Rough figures, taken from calculations and perturbed at random

{"formula": "4H-SiC", "sg": "P63mc", "case": "As on Si's site next to vanadium (V, which isn't a vacancy) on Si's site", "xc": "approximate HSE06", "binding energy Eb (energy released on pairing) for As_Si[+] + vanadium_Si[+] → (As_Si–vanadium_Si)[2+] [eV]": -0.3}
{"formula": "m-HfO2", "case": "complex of the Nb_Hf substitutional defect and S at a site normally held by O at nearest-neighbour separation", "xc": "approximate HSE06", "remark": "Nb_Hf–S_O(+7) may not be converged; S_O(+8) may not be converged; a level of Nb_Hf–S_O may be missing", "binding energy (positive if they attract) (Fermi level at the host's own trapped hole's level) [eV]": -2.07}